YNi4ZnSn2 in R-3m, rhombohedral
functional: ML-DFT-r2SCAN
formation energy: -0.33 eV per atom

Zn6Si6B2Sb9P5 in C2, monoclinic
functional: ML-DFT-r2SCAN
shear modulus: 46.4 GPa

PdAsS3 in bilayer form
functional: ML-r2SCAN+rVV10
remark: this method failed a lab check
work of separation: 0.337 J/m²

BaCa7Ni8Ge8 in Pmmm, (210) surface
functional: ML-DFT-r2SCAN
surface energy: 0.95 J/m²

Mo2WGe in Fm-3m, cubic
functional: ML-DFT-r2SCAN
mean linear thermal expansion at 300 K: 6.8 ppm/K

MgSnF6 in R-3, rhombohedral, interstitial Ag atom (Ag_{i}), Δμ at the growth limit of lowest defect ΔHf
functional: ML-r2SCAN with HSE06 band edges
remark: further charges may be stable
formation energy with Fermi level in mid gap: 0.92 eV

Sc3RuN in Pm-3m, cubic
functional: ML-DFT-r2SCAN
shear modulus: 63 GPa

amorphous Hf69Al24Au7 oxide
functional: ML-DFT-r2SCAN
remark: a learned potential made the glass
static dielectric constant: 16.9